Formula & Space group & Functional & Result \\
\hline
Sr₆AuAs₂S & P2₁/c & ML-r2SCAN+rVV10 & ħω_p (max) 1.3 eV \\
OIrCoGa & R3m & ML-DFT (r2SCAN) & longitudinal wave speed c_L 4.7 km s⁻¹ \\